Output of a DFT surrogate for real and hypothetical materials.

## CaAg$_3$Zn$_2$(010) surface in Cmcm
ML-RPBE results
E$_{ads}$ of OH (RPBE): -1.1 eV